Machine-learning estimates, not calculations

At the surrogate HSE level, a pair made of Fe incorporated on the Zr sublattice and Nb incorporated on the Zr sublattice in m-ZrO$_2$ shows an E$_b$ (> 0 is attractive) for $\mathrm{Fe_{Zr}}$ (q = -2) + $\mathrm{Nb_{Zr}}$ (q = 0) → ($\mathrm{Fe_{Zr}}$-$\mathrm{Nb_{Zr}}$) (q = -2) of 0.11 eV.
At the ML-estimated HSE level, F on O's site next to interstitial Na in HfO2 [Pca21] shows an E$_b$ (> 0 is attractive) for $\mathrm{F_{O}}$ (q = -1) + $\mathrm{Na_{i}}$ (q = -1) → ($\mathrm{F_{O}}$-$\mathrm{Na_{i}}$) (q = -2) of 0.91 eV.
At the ML-HSE level, a pair made of I incorporated on the O sublattice and Zn incorporated on the Hf sublattice in ordered Hf$_{0.5}$Zr$_{0.5}$O$_2$ [Pc] (ordered alloy phase) shows an E$_b$ (> 0 is attractive) for $\mathrm{I_{O}}$ (q = +1) + $\mathrm{Zn_{Hf}}$ (q = 0) → ($\mathrm{I_{O}}$-$\mathrm{Zn_{Hf}}$) (q = +1) of 2.89 eV.
According to ML-HSE, a pair made of a H interstitial defect and a N interstitial defect in rutile SnO$_2$ [P4$_2$/mnm] has an E$_b$ (> 0 is attractive) for E$_F$ = E$_v$ + E$_g$/2 of 0.13 eV.
According to estimated HSE, a pair made of In incorporated on the B sublattice and Se incorporated on the N sublattice in h-BN [P6$_3$/mmc] has an E$_b$ (> 0 is attractive) for $\mathrm{In_{B}}$ (q = +1) + $\mathrm{Se_{N}}$ (q = +1) → ($\mathrm{In_{B}}$-$\mathrm{Se_{N}}$) (q = +2) of -0.04 eV.
According to surrogate HSE, a pair made of Be incorporated on the Ga sublattice and Te incorporated on the N sublattice in GaN has an E$_b$ (> 0 is attractive) for $\mathrm{Be_{Ga}}$ (q = -1) + $\mathrm{Te_{N}}$ (q = +1) → ($\mathrm{Be_{Ga}}$-$\mathrm{Te_{N}}$) (q = 0) of 1.55 eV.
According to estimated HSE, interstitial F next to interstitial vanadium (V, which isn't a vacancy) in wurtzite BeO [P63mc] has an E$_b$ (> 0 is attractive) for $\mathrm{F_{i}}$ (q = -3) + $\mathrm{vanadium_{i}}$ (q = -2) → ($\mathrm{F_{i}}$-$\mathrm{vanadium_{i}}$) (q = -5) of -0.27 eV.
According to ML-estimated HSE, a pair made of C incorporated on the Si sublattice and Se incorporated on the Ge sublattice in zinc blende Si$_{0.5}$Ge$_{0.5}$ (ordered alloy phase) has an E$_b$ (> 0 is attractive) for p-type limit, E$_F$ = E$_v$ of -0.14 eV.
According to ML-HSE, a pair made of Hf incorporated on the La sublattice and Sn incorporated on the La sublattice in A-La$_2$O$_3$ has an E$_b$ (> 0 is attractive) for $\mathrm{Hf_{La}}$ (q = +1) + $\mathrm{Sn_{La}}$ (q = +1) → ($\mathrm{Hf_{La}}$-$\mathrm{Sn_{La}}$) (q = +2) of 0.28 eV.
According to ML-HSE, a pair made of Ta incorporated on the Zn sublattice and a Li interstitial defect in ZnO has an E$_b$ (> 0 is attractive) for $\mathrm{Ta_{Zn}}$ (q = +3) + $\mathrm{Li_{i}}$ (q = +1) → ($\mathrm{Ta_{Zn}}$-$\mathrm{Li_{i}}$) (q = +4) of -1.35 eV.
At the estimated HSE level, a pair made of Cd incorporated on the Al sublattice and Li incorporated on the Al sublattice in alpha-Al$_2$O$_3$ [R$\bar{3}$c] shows an E$_b$ (> 0 is attractive) for $\mathrm{Cd_{Al}}$ (q = +1) + $\mathrm{Li_{Al}}$ (q = +1) → ($\mathrm{Cd_{Al}}$-$\mathrm{Li_{Al}}$) (q = +2) of 0.32 eV.
According to ML-HSE, Mo on W's site next to interstitial Be in 2H-WS2 [P63/mmc] has an E$_b$ (> 0 is attractive) for neutral defects of -0.04 eV.
According to ML-predicted HSE, a pair made of Ta incorporated on the Zr sublattice and a N interstitial defect in ZrSiO$_4$ [I4$_1$/amd] has an E$_b$ (> 0 is attractive) for $\mathrm{Ta_{Zr}}$ (q = +1) + $\mathrm{N_{i}}$ (q = -2) → ($\mathrm{Ta_{Zr}}$-$\mathrm{N_{i}}$) (q = -1) of 1.52 eV.
According to ML-HSE, a pair made of substitutional S and a Fe interstitial defect in Si has an E$_b$ (> 0 is attractive) for neutral defects of 0.96 eV.
At the ML-HSE level, La on Ga's site next to P on O's site in InGaZnO4 [P2/m] (an ordered alloy) shows an E$_b$ (> 0 is attractive) for p-type limit, E$_F$ = E$_v$ of 0.37 eV.
At the ML-estimated HSE level, a pair made of Fe incorporated on the W sublattice and an O interstitial defect in 2H-WSe$_2$ shows an E$_b$ (> 0 is attractive) for neutral defects of 0.24 eV.